formula, symmetry, functional, r2SCAN band gap without spin-orbit coupling [eV]
At4Br2Ca6F3H3, No. 115, ML-DFT-r2SCAN, 3.62